# Neural-network predictions for real and hypothetical materials

Calculations on a (10-10)-oriented NaGaW3O8 surface (space group P6_3mc, #186) with ML-r2SCAN+U yield an ionization potential of 4.76 eV.